Properties predicted by machine learning for possibly hypothetical materials.

crystal; symmetry; system; functional; remark; result
In–Sn–W–Ga–O glass (20.8 at.% In, 5.4 at.% Sn, 5 at.% W, 4.7 at.% Ga and 64.1 at.% O); -; -; ML-r2SCAN+rVV10; a learned potential made the glass; density (d) 6.72 g/cc
BaFe2SnO6; R3m; -; ML-r²SCAN; -; predicted band gap 1.55 eV
GeSiTe glass (atomic ratio Ge:Si:Te = 10:14:76); -; -; ML-HSE06; a learned potential made the glass; predicted gap without tail states 1.41 eV
Sr–Al–Zr–Ti–O glass (22 at.% Sr, 10.2 at.% Al, 6.8 at.% Zr, 3.4 at.% Ti and 57.6 at.% O); -; -; ML-r2SCAN with HSE06's shift; "a learned potential made the glass; this method failed a lab check"; predicted Tauc gap energy ET 4.89 eV
La5RhBi2; Pnma; (101) surface; ML-r2SCAN+rVV10; -; surface energy σ 0.89 J/m²
Ni2Cr2Ge2O9; P-3c1; -; ML-HSE06+D3; -; predicted band gap 4.55 eV
LuNi5; P6/mmm; neutral V_{Ni}, nickel-rich environment; ML-r²SCAN; -; E_f 1.31 eV
MgMn3Rh3P4; P-6m2; -; ML-r²SCAN; -; modulus of rigidity 70 GPa
BaY2Po4; P2/m; -; ML-HSE06; -; predicted band gap 1.09 eV
KBr(100) on a Si(111) substrate, fit 3; -; -; ML-r2SCAN+rVV10 with HSE06 band edges; -; band offset VBM(film) − VBM(substrate) -3.28 eV
Gd24Ga7BO48; Ama2; -; ML-r²SCAN; -; E_f -3.34 eV per atom
barium lanthanum indate (BaLaInO4); P2_1/c; (010) surface; ML-RPBE; -; RPBE-calculated adsorption energy E_ads for OH 0.64 eV
KI(100) on an orthorhombic BaTiO3(010) substrate, fit 2; -; -; ML-r2SCAN+rVV10 with HSE06 band edges; -; band offset VBM(film) − VBM(substrate) 0.74 eV
ZnSe0.6875Te0.3125/Hg0.0625Mg0.9375S on Al0.5625Ga0.4375P(001); -; -; ML-HSE06 with spin–orbit coupling; this method failed a lab check; band offset VBM(first layer) − VBM(second layer) 2.00 eV
CaPrGaFePtO9; P-1; -; ML-r²SCAN; -; mh* 5.3 m_e
CoSi2(111) covered by Al(100); -; -; ML-r2SCAN+rVV10; this method failed a lab check; separation work 2.42 J/m²